Estimates for ideal, clean interfaces

Formula & Functional & Remark & Result \\
\hline
TiSe₂(0001)/Sb₂Te(0001) interface & ML-predicted r2SCAN+rVV10 & - & separation work 0.33 J/m^2 \\
CrO₂(100)/MgH₂(100) interface & ML-predicted r2SCAN+rVV10 & this method failed a lab check: work of separation & separation work 2.38 J/m^2 \\
W₂C(010)/Nb₄O₅(100) interface & ML-predicted r2SCAN+rVV10 & - & separation work 4.39 J/m^2 \\
Nb₂GaC(0001)/Cu₂ZnSnS₄(100) interface & ML-predicted r2SCAN+rVV10 & this method failed a lab check: work of separation & separation work 3.16 J/m^2 \\
P42/mnm IrO2(100) on Ama2 Sr2GeSe4(100) & ML-predicted r2SCAN+rVV10 & this method failed a lab check: work of separation & separation work 0.85 J/m^2 \\
PdCu₃(100)/YNi₂(111) interface & ML-predicted r2SCAN+rVV10 & - & separation work 3.29 J/m^2 \\
TiRe(110)/NbAs(103) interface & ML-predicted r2SCAN+rVV10 & - & separation work 3.96 J/m^2 \\
Cr(100)/SrTiN₂(001) interface & ML-predicted r2SCAN+rVV10 & this method failed a lab check: work of separation & separation work 1.12 J/m^2 \\
Pm-3m LaPb3(110) on P21/c Ba3As14(010) & ML-predicted r2SCAN+rVV10 & this method failed a lab check: work of separation & separation work 0.86 J/m^2 \\
Tl(0001)/ZnTe(110) interface & ML-predicted r2SCAN+rVV10 & this method failed a lab check: work of separation & separation work 0.36 J/m^2 \\
body-centered cubic W(110)/Ge(111) interface & ML-predicted r2SCAN+rVV10 & this method failed a lab check: work of separation & separation work 3.13 J/m^2 \\
Pt(001) bonded to Ta₂B(101) (CuAl2 structure) & ML-predicted r2SCAN+rVV10 & this method has passed no lab check, and failed one on pairs that react & ideal work of separation (W_sep) 5.97 J/m^2 \\
TmIn₃(100)/Y₂C(0001) interface & ML-predicted r2SCAN+rVV10 & - & separation work 2.46 J/m^2 \\
Pd₂Si(10-10)/Tc(10-11) interface & ML-predicted r2SCAN+rVV10 & - & separation work 4.37 J/m^2 \\
Ag(110)/NbB₂(0001) interface & ML-predicted r2SCAN+rVV10 & - & separation work 3.02 J/m^2 \\
F-43m SiC(100) on Pnma ThSe2(100) & ML-predicted r2SCAN+rVV10 & - & separation work 2.5 J/m^2 \\